A fitted model's guesses for materials that may not exist:

ML-r2SCAN meta-GGA predicts that YHfZr3Pt3 in P4/nmm has an energy of the lowest plasmon mode of 13.2 eV.

ML-r2SCAN meta-GGA predicts that Au3Zn8 in C2/m has an energy of the lowest plasmon mode of 11.9 eV.

ML-r2SCAN meta-GGA predicts that Hf3TaNi4 in Pmm2 has an energy of the lowest plasmon mode of 17.0 eV.

ML-r2SCAN meta-GGA gives Zr3Cu2Ga9 in P-1 an energy of the lowest plasmon mode of 15.2 eV.

ML-r2SCAN meta-GGA predicts that Ni3Mn2Si2 in R3m has an energy of the lowest plasmon mode of 18.8 eV.

ML-r2SCAN meta-GGA gives Dy2V2Cu in C2/c an energy of the lowest plasmon mode of 13.5 eV.

ML-r2SCAN meta-GGA predicts that Ge3Pd2Au in P4/mmm has an energy of the lowest plasmon mode of 15.4 eV.

ML-r2SCAN meta-GGA gives K10Sn2P6RuPt6 in I4/mcm an energy of the lowest plasmon mode of 10.3 eV.

ML-r²SCAN+rVV10 gives Pr3InCl in Pm-3m an energy of the lowest plasmon mode of 10.6 eV.

ML-r2SCAN meta-GGA predicts that ordered Ba0.5Sr2.5Sc2Ni9 in R3m has an energy of the lowest plasmon mode of 9.4 eV.

ML-r2SCAN meta-GGA predicts that Sr3Au in P4/mmm has an energy of the lowest plasmon mode of 4.3 eV.

ML-r2SCAN meta-GGA gives LaInGaSn in Pmmm an energy of the lowest plasmon mode of 12.8 eV.

ML-r2SCAN meta-GGA predicts that LaTiGa4 in Pmma has an energy of the lowest plasmon mode of 14.1 eV.

ML-r2SCAN meta-GGA predicts that Y3Hf6Sn5 in Immm has an energy of the lowest plasmon mode of 15.3 eV.

ML-r2SCAN meta-GGA predicts that Sm4Re3Al5 in C2221 has an energy of the lowest plasmon mode of 15.9 eV.

ML-r2SCAN meta-GGA gives Sr14Si28Ni7Hg3Pt22 in P3m1 an energy of the lowest plasmon mode of 15.5 eV.

ML-r2SCAN meta-GGA gives Ca4MgAg2 in R-3m an energy of the lowest plasmon mode of 8.9 eV.

ML-r2SCAN meta-GGA gives Ca2Ga3In3 in Pmmm an energy of the lowest plasmon mode of 12.3 eV.

ML-r2SCAN meta-GGA predicts that Ca17La6Al2Ni4 in Pm has an energy of the lowest plasmon mode of 10.0 eV.

ML-r2SCAN meta-GGA gives HfPd5Al2 in I4/mmm an energy of the lowest plasmon mode of 13.9 eV.

ML-r2SCAN meta-GGA gives Ca4ZnGa in P4/mmm an energy of the lowest plasmon mode of 10.6 eV.

ML-r2SCAN meta-GGA gives Pd3Pt3Zn2 in Pmmm an energy of the lowest plasmon mode of 21.3 eV.

ML-r2SCAN meta-GGA predicts that ScMgAgGa in I422 has an energy of the lowest plasmon mode of 12.6 eV.

ML-r2SCAN meta-GGA predicts that Be8Ge in I4/mmm has an energy of the lowest plasmon mode of 18.5 eV.